Machine-learning estimates, not calculations

At the ML-estimated r2SCAN level, the S interstitial, q = -2 in zinc-blende ZnSe shows a migration enthalpy of 0.97 eV.

According to ML-r2SCAN, Sb_i^-1 in GeO2 (rutile) has a kinetic barrier to long-range diffusion of 0.88 eV.

At the surrogate r2SCAN level, interstitial tin diffusion in ZrO2 (space group P42/nmc) (tetragonal, charge +4) shows a migration barrier of 2.58 eV.

At the surrogate HSE06 level, Al occupying one Mo site adjacent to a single Sn atom replacing Mo in 2H-MoS2 (space group P63/mmc) shows a binding energy of the -2 complex of 0.03 eV.

At the ML-estimated HSE06 level, the Cd_Si-O_i complex in zircon, ZrSiO4 (remark: shallow levels aren't counted) shows a +1/0 level relative to the VBM of 0.77 eV.

According to surrogate HSE06, Pd on Si's site next to interstitial O in diamond cubic Si (remark: shallow levels aren't counted) has a transition level above valence band (0/-1) of 0.94 eV.

At the ML-HSE06 level, an empty Y lattice site next to one C atom in an interstitial position in C-type Y2O3 shows a complex binding energy for total charge -4 of -0.25 eV.

According to ML-predicted HSE06, a Fe atom at an interstitial site paired with a W interstitial in bulk 2H-WSe2 has a charge-neutral pair binding energy of 1.04 eV.

According to surrogate HSE06, the Ca-on-In substitution directly beside Cl at an interstitial site in bixbyite In2O3 (space group Ia-3) has a binding energy for all-neutral constituents of 2.8 eV.

According to ML-estimated HSE06, Cu on Al's site next to Mg on Al's site in theta-Al2O3 (space group C2/m) has a binding energy of the neutral pair of 0.51 eV.

At the ML-predicted HSE06 level, Ba on the Ga site next to a K atom occupying a Ga site in beta-Ga2O3 (space group C2/m) shows a binding energy for Ba_Ga(-1) + K_Ga(-2) → Ba_Ga–K_Ga(-3) of -0.11 eV.

According to ML-predicted HSE06, Si substituting for Ca adjacent to In substituting for Ca in fluorite CaF2 (remark: shallow levels aren't counted) has a -1/-2 level, VBM-referenced of 8.67 eV.

At the ML-predicted r2SCAN level, mobile interstitial F in the +1 charge state in Ge (diamond-cubic) shows a kinetic barrier to long-range diffusion of 1.22 eV.

At the estimated HSE06 level, substitutional As on the O site as a nearest neighbour of Ca occupying one Si site in low quartz (SiO2) (remark: shallow levels aren't counted) shows a E(-2/-3) − E_VBM of 6.12 eV.

At the estimated r2SCAN level, Fe_i, q = +2 in garnet Y3Al5O12 shows a migration barrier of 0.77 eV.

At the surrogate HSE06 level, a complex of a single F interstitial and an extra Co atom between lattice sites at nearest-neighbour separation in anatase TiO2 shows a binding energy (positive if they attract) (Co_i(+2) + F_i(-1) → Co_i–F_i(+1)) of 0.31 eV.